Estimated by a model fitted to DFT

## monoclinic HfO2, Y on Hf's site next to a vacancy of Hf
ML-predicted HSE06 results
remark: shallow levels aren't counted
thermodynamic 0/-1 level above the valence band: 1.11 eV